Estimates for ideal, clean interfaces

{"formula": "hexagonal Be (101̄1)/tetragonal MnAl (001) interface", "xc": "ML-predicted r²SCAN+rVV10", "work of separation [J/m²]": 3.7}
{"formula": "B2 TmTl (111)/cubic Cu₃Au (100) interface", "xc": "ML-predicted r²SCAN+rVV10", "work of separation [J/m²]": 2.6}